Estimated by a model fitted to DFT

Fe<sub>2</sub>O<sub>3</sub>(10-11) grown on CaO(100) by ML-estimated r2SCAN+rVV10 => W<sub>sep</sub> 1.3 J m⁻²
Th(111) grown on Nd(0001) by ML-estimated r2SCAN+rVV10 => W<sub>sep</sub> 2 J m⁻²
hexagonal NbN(10-12) grown on LiGa(110) by ML-estimated r2SCAN+rVV10 => W<sub>sep</sub> 3 J m⁻²
F-43m GaAs(100) on Cmme Pb2OClF(010) by ML-estimated r2SCAN+rVV10 => W<sub>sep</sub> 1.1 J m⁻²